Q: What does ML-r2SCAN+U give for Mg1 Na2 O8 U1 [P-1]?
A: The splitting between the top valence band and the next same-spin band is 0.207 eV.

Task: estimate the ML-DFT-r2SCAN result for Gd2Ge2O7 [P-1].
Answer: splitting between the top valence band and the next same-spin band 0.012 eV